Estimated by a model fitted to DFT

1. tetragonal TaP (101) on bcc Cs (110): surrogate r2SCAN+rVV10 work of separation 1.37 J/m²
2. Ag(001) on NaCl(001) (rock salt structure): surrogate r2SCAN+rVV10 (remark: this method failed a lab check: a work of adhesion's change between two substrates) work of separation 0.39 J/m²
3. tetragonal Mo₅Si₃ (110) on cubic K₂Se (111): surrogate r2SCAN+rVV10 (remark: this method failed a lab check: work of separation) work of separation 0.5 J/m²
4. hexagonal MnBi (101̄0) on bcc Ra (110): surrogate r2SCAN+rVV10 work of separation 1.22 J/m²
5. Fm-3m HfB12(110) on Fm-3m Cs2TeCl6(110): surrogate r2SCAN+rVV10 (remark: this method failed a lab check: work of separation) work of separation 0.54 J/m²
6. C15 MgCu₂ (110) on orthorhombic Pb₃O₄ (100): surrogate r2SCAN+rVV10 (remark: this method failed a lab check: work of separation) work of separation 2.38 J/m²
7. orthorhombic InS (010) on cubic PbSe (110): surrogate r2SCAN+rVV10 work of separation 0.68 J/m²
8. cubic AuZn (100) on tetragonal TaMoN (001): surrogate r2SCAN+rVV10 work of separation 2.14 J/m²